Machine-learning estimates, not calculations

Formula  Space group  System  Theory  Remark  Result
bixbyite Y2O3  -  As at an Y site next to Hf on the Y site  surrogate HSE06  shallow levels aren't counted  transition level for +1/-1 relative to the VBM 3.92 eV
diamond-cubic Ge  Fd-3m  Ag in place of one Ge atom paired with a Cl_Ge substitution  ML-HSE06  shallow levels aren't counted  ε(+1/0) − E_V 0.43 eV
α-Al2O3  R-3c  H_i defect paired with a single O atom replacing Al at nearest-neighbour distance  estimated HSE06  -  energy gain upon O_Al(-1) + H_i(+1) → O_Al–H_i(0) 2.25 eV
hexagonal La2O3  -  Ta on interstitial sites in the +5 charge state  ML-predicted r2SCAN  -  migration barrier 1.83 eV
SiO2  P3221  Re migration by the interstitial mechanism, α-quartz, charge +2  ML-predicted r2SCAN  -  long-range migration barrier 0.99 eV
zinc-blende GaAs  F-43m  W substituting for Ga immediately neighbouring a single Cl interstitial  ML-predicted HSE06  -  E_B (neutral) 1.33 eV
rhombohedral LaAlO3  -  Sn on Al's site next to Sn on La's site  ML-HSE06  shallow levels aren't counted  transition level for -1/-2 relative to the VBM 5.32 eV
CoSi2  Fm-3m  vacancy-assisted Li on Si sites (with V_Si), fluorite-type  ML-predicted r2SCAN  -  migration barrier 1.65 eV
HfSiO4  I41/amd  Mg substituting for Si in the first coordination shell of a vacancy left by a missing Si atom  surrogate HSE06  shallow levels aren't counted  +1/0 thermodynamic level (from VBM) 0.66 eV
bulk 2H-MoS2  -  Sb on the Mo site paired with an extra, interstitial Cu atom  estimated HSE06  -  binding energy at E_F = the valence band's top 0.53 eV
WSe2  P63/mmc  interstitial S diffusion, bulk 2H, charge -2  ML-predicted HSE06  -  kinetic barrier to long-range diffusion 1.51 eV
cubic GaSb  -  substitutional Cd on the Ga sublattice next to a H_i interstitial  ML-HSE06  -  binding energy for E_F pinned at the conduction band's bottom -0.01 eV
bixbyite In2O3  -  complex of S at an O site and substitutional W on the In sublattice  surrogate HSE06  -  binding energy (positive if they attract) (between neutral defects) -0.03 eV
4H-SiC  -  complex of S at a Si site and a F_i interstitial  ML-HSE06  -  binding energy for S_Si(0) + F_i(-1) → S_Si–F_i(-1) 0.76 eV
silicon  -  manganese atom at an interstitial site beside substitutional indium on the silicon sublattice  ML-estimated HSE06  -  binding energy for In_Si(-1) + Mn_i(+1) → In_Si–Mn_i(0) 0.71 eV
m-HfO2  -  Al on Hf's site next to Cd on Hf's site  ML-HSE06  -  binding energy (positive if they attract) (Fermi level at the conduction band's bottom) -0.1 eV